Surrogate-model predictions

With ML-r²SCAN+rVV10, we obtain for tetragonal YSi2(101) grown on MgNb2O6(100) (remark: this method failed a lab check: work of separation) a work of separation W_sep of 1.7 J/m^2.

With ML-r²SCAN+rVV10, we obtain for Ca(001) on LaAlO3(11−20) (rhombohedral perovskite structure) (remark: this method failed a lab check: a work of adhesion's change between two substrates) a work of separation W_sep of 1.1 J/m^2.

With ML-r²SCAN+rVV10, we obtain for VN(100) grown on LaLuO3(001) (remark: this method failed a lab check: work of separation) a work of separation W_sep of 1.4 J/m^2.

With ML-r²SCAN+rVV10, we obtain for InTe(100) grown on ThN(111) a work of separation W_sep of 2.2 J/m^2.

Calculations on IrGe(101) grown on hexagonal CdSe(10-10) with ML-r²SCAN+rVV10 (remark: this method failed a lab check: work of separation) yield a work of separation W_sep of 1.5 J/m^2.

Calculations on AgAlSe2(101) grown on Cu2HgSiTe4(001) with ML-r²SCAN+rVV10 yield a work of separation W_sep of 0.4 J/m^2.

With ML-r²SCAN+rVV10, we obtain for Pm-3m Ti3AlC(111) on Cmcm CsCuO(010) (remark: this method failed a lab check: work of separation) a work of separation W_sep of 0.8 J/m^2.

With ML-r²SCAN+rVV10, we obtain for P21/m ZrS3(001) on Pna21 CdP2(100) a work of separation W_sep of 0.4 J/m^2.

Calculations on ZrN(001) with a Ce(001) overlayer with ML-r²SCAN+rVV10 (remark: this method has passed no lab check, and failed one on pairs that react) yield a work of separation W_sep of 2.5 J/m^2.

Calculations on Mo3Al2C(100) grown on HfC(100) with ML-r²SCAN+rVV10 yield a work of separation W_sep of 3.4 J/m^2.

Calculations on TiC(100) grown on AgGaS2(110) with ML-r²SCAN+rVV10 (remark: this method failed a lab check: work of separation) yield a work of separation W_sep of 0.7 J/m^2.

Calculations on Zr(0001) on MoSi2(110) (molybdenum disilicide structure) with ML-r²SCAN+rVV10 (remark: this method has passed no lab check, and failed one on pairs that react) yield a work of separation W_sep of 4 J/m^2.

With ML-r²SCAN+rVV10, we obtain for Ni(111) grown on NbC(100) a work of separation W_sep of 3.1 J/m^2.

Calculations on TaRu(111) grown on SrCN2(01-12) with ML-r²SCAN+rVV10 (remark: this method failed a lab check: work of separation) yield a work of separation W_sep of 1.6 J/m^2.

With ML-r²SCAN+rVV10, we obtain for Fm-3m Pb(110) on P63/mmc Os(0001) a work of separation W_sep of 2.5 J/m^2.

Calculations on TiSi2(010) (Fddd) grown on ZnCr2O4(100) with ML-r²SCAN+rVV10 (remark: this method failed a lab check: work of separation) yield a work of separation W_sep of 2.3 J/m^2.